Estimates from a network trained on simulations for possibly hypothetical materials.

compound & functional & remark & ideal work of separation (W$_{sep}$) [J m-2] \\
\hline
tetragonal SrWO$_4$(112) with a cubic Rb$_2$TeCl$_6$(111) overlayer & ML-r2SCAN+rVV10 & this method failed a lab check & 0.4 \\
triclinic HfZrO$_4$(001) [baddeleyite (001)] with a cubic KBr(110) overlayer & ML-r2SCAN+rVV10 & this method failed a lab check & 0.6 \\
antiperovskite Ti$_3$InN(111) with a rhombohedral MgTiO$_3$(0001) overlayer & ML-r2SCAN+rVV10 & this method failed a lab check & 2.1 \\
trigonal CaMg$_2$Bi$_2$(0001) with a tetragonal Cs$_2$HgO$_2$(001) overlayer & ML-r2SCAN+rVV10 & this method failed a lab check & 0.4 \\